## LaRh2(110)/NaMgAs(101) contact, lattice match 3
ML-r2SCAN+rVV10 with HSE06 band edges results
remark: this method failed a lab check
n-type Schottky barrier height: 0.5 eV